Ag3Au4Ga4 [No. 2]
functional: ML-r²SCAN
elastic modulus c12: 87 GPa

Ga2AuC [R-3m]
functional: ML-r²SCAN
elastic modulus c12: 85 GPa

Zn3Rh13 [Amm2]
functional: ML-r²SCAN
elastic modulus c12: 181 GPa

CuAuGa4 [No. 123]
functional: ML-r²SCAN
elastic modulus c12: 62 GPa

Sr2Cu3 [No. 64]
functional: ML-r²SCAN
elastic modulus c12: 31 GPa

BaHfSn2O7 [No. 5]
functional: ML-r²SCAN
elastic modulus c12: 87 GPa

In2S5 [C2/m]
functional: ML-r²SCAN+rVV10
elastic modulus c12: 18 GPa

Mn3Pd4Zn [Fmmm]
functional: ML-r²SCAN
elastic modulus c12: 117 GPa

NaBiH3 [No. 56]
functional: ML-r²SCAN
elastic modulus c12: 13 GPa

Zn2CrFeAu12 [P3m1]
functional: ML-r²SCAN
elastic modulus c12: 129 GPa

LaYNiSb [No. 62]
functional: ML-r²SCAN
elastic modulus c12: 47 GPa

Sc4BS3 [No. 65]
functional: ML-r²SCAN
elastic modulus c12: 42 GPa

HgSN2O9 [No. 155]
functional: ML-r²SCAN
elastic modulus c12: 26 GPa

CsNaPbCl6 [No. 53]
functional: ML-r²SCAN+rVV10
elastic modulus c12: 11 GPa

La5Rh2Ag2 [Cmce]
functional: ML-r²SCAN
elastic modulus c12: 42 GPa

SrPt3LiB [Pm]
functional: ML-r²SCAN
elastic modulus c12: 81 GPa

Rh4MgAs3 [No. 6]
functional: ML-r²SCAN
elastic modulus c12: 124 GPa

Ir5Zn2GaB2 [No. 127]
functional: ML-r²SCAN
elastic modulus c12: 196 GPa

ScSn2Mg [No. 225]
functional: ML-r²SCAN
elastic modulus c12: 59 GPa

Ga2RhGe [No. 194]
functional: ML-r²SCAN
elastic modulus c12: 120 GPa

BaAu2Mg2 [No. 139]
functional: ML-r²SCAN
elastic modulus c12: 34 GPa

HfCu2GeTeSe7 [No. 18]
functional: ML-r²SCAN+rVV10
elastic modulus c12: 24 GPa

V5Te4 [No. 12]
functional: ML-r²SCAN
elastic modulus c12: 22 GPa

OsBeGe [No. 4]
functional: ML-r²SCAN
elastic modulus c12: 134 GPa